compound & symmetry & system & method & remark & result \\
\hline
SrCl3 & P-1 & - & ML-r²SCAN+U+rVV10 shifted to the HSE06 gap & - & energy at which direct absorption first reaches 1 per micrometre 3.98 eV \\
K₂Cr₂TiS₆ & R3̄m, rhombohedral & - & ML-hybrid DFT (HSE06) & - & predicted smallest valence-to-conduction band separation at the same k-point 1.77 eV \\
ordered Hf₀.₈₇₅Zr₀.₁₂₅O₂ & P1, triclinic & - & ML-hybrid DFT (HSE06) & - & n_max − n_min 0.049 \\
ScNbB₂O₆ & R3, rhombohedral & - & ML-r²SCAN+U shifted to the HSE06 gap & - & predicted onset–gap separation (E_onset − E_gap) 0.092 eV \\
Sr2Pt2Ag & C2/c & - & ML-DFT (r2SCAN) & - & luminous transmittance of a 10 nm thick film 34.8 % \\
Ca₂NiTi₃ & Pmm2, orthorhombic & - & ML-DFT (r2SCAN) & - & slope of ln(magnetic moment) vs. ln(volume) 1.92 \\
SrAgAuGa2 & Imm2 & - & ML-DFT (r2SCAN) & - & bulk/shear modulus ratio 3.21 \\
AlO(OH) & Pnma & (100) surface, from the bulk band edges & ML-hybrid DFT (HSE06) & - & electron affinity χ -0.01 eV \\
TlInO₂(OH)₂ & Pm, monoclinic & - & ML-PBE0, of the electrons alone, at long wavelengths & - & n_max − n_min 0.078 \\
Ga₂IrZr & P4/mmm, tetragonal & - & ML-DFT (r2SCAN) & - & volume per atom 16.5 Å^3/atom \\
interface between Bi(0001) and wurtzite-type GaN(101̄0) & - & - & ML-r²SCAN+rVV10 & this method failed a lab check & adhesion work (no more than twice the surface energy of the metal) 0.58 J m⁻² \\
Ba3LaAlSe6 & R-3c & - & ML-r²SCAN+rVV10 & - & effective hole mass along the crystallographic c axis 1.36 m_0 \\